Approximate values: calculated results with some random noise added.

If you need the vacancy formation energy E_f for migration of the Mn_Cu–V_Cu pair in copper (Fm-3m, fcc), approximate r²SCAN gives 1.1 eV.
If approximate HSE is used for a defect pair of a nitrogen atom occupying an oxygen lattice site and a titanium atom occupying a hafnium lattice site (N_O–Ti_Hf) in o-hafnia (Pca2_1), the resulting trap depth Ec − Et (-2/-3) is 0.9 eV.
Within approximate HSE, the partition energy E_part (in In0.5Al0.5P − in In0.5Ga0.5P) for As in place of P at the interface of In0.5Al0.5P on In0.5Ga0.5P(001) (1.55×10¹⁴ per cm²) comes to about 0.11 eV.
The approximate r²SCAN+rVV10 with HSE06 band edges value of the Ev(WSTe) - Ev(Mo0.25W0.75S2) for monolayer Mo0.25W0.75S2 stacked on monolayer WSTe (remark: this method failed a lab check: barrier for holes) is 1.3 eV.
Estimated Eb ((C_B–S_N)⁺² from C_B⁺¹ + S_N⁺¹, energy released on pairing) for a defect pair of a carbon atom occupying a boron lattice site and a sulfur atom occupying a nitrogen lattice site (C_B–S_N) in zinc-blende boron nitride (remark: C_B–S_N can rearrange into a lower defect) (approximate HSE): about -0.95 eV.
The predicted Eb ((F_O–N_i)⁺³ from F_O⁺¹ + N_i⁺², energy released on pairing) for a defect pair of a fluorine atom occupying an oxygen lattice site and a nitrogen interstitial defect (F_O–N_i) in monoclinic hafnia (P2_1/c) (remark: F_O–N_i can rearrange into a lower defect; N_i can rearrange into a lower defect), using approximate r²SCAN, is -0.37 eV.
Within the approximate r²SCAN+rVV10 approximation, the work of interfacial separation for La2Pd2O5(110) with a ScRh3(111) overlayer (remark: this method failed a lab check: work of separation) takes the value about 1.90 J m⁻².
We consider a Σ17(410) grain boundary in Rh with N in hole 1 and O in hole 3 and its roomy atom taken out and N for its tight atom, for which the approximate r²SCAN per-defect segregation energy is about -1.58 eV.
